Estimates from a network trained on simulations for materials that may not exist (not first-principles results):

Calculations on RuB2 on top of InAlAs2 (001) with ML-r2SCAN with HSE06 band edges (remark: this method failed a lab check) yield an electron injection barrier of 0.5 eV.
With ML-r2SCAN meta-GGA, we obtain for NbPdCu in Pnma, #62 an electron-phonon resistivity at 300 K of 21 μΩ·cm.
With ML-r2SCAN+rVV10 with HSE06 band edges, we obtain for Cd(0001) on GaN(10−10) (wurtzite structure) an electron injection barrier of 1.2 eV.
Calculations on 1L phosphorene supported on Co (0001) with ML-r2SCAN+rVV10 with HSE06 band edges (remark: this method failed a lab check) yield an electron injection barrier of 0.6 eV.